Q: What does ML-r²SCAN give for CaMg2MoN4 (space group Pmn2_1, no. 31)?
A: The estimated band gap is 3.28 eV.

Task: estimate the ML-r2SCAN+rVV10 result for Mg9SnSb2Te2As4 (space group I-42d, no. 122).
Answer: estimated band gap 1.30 eV

Task: estimate the ML-r2SCANh result for Mg11AlSe4O8 (space group P1, no. 1).
Answer: estimated band gap 1.27 eV

Task: estimate the ML-r2SCAN+rVV10 result for Ce2TcSe4 (space group Pmma).
Answer: estimated band gap 0.00 eV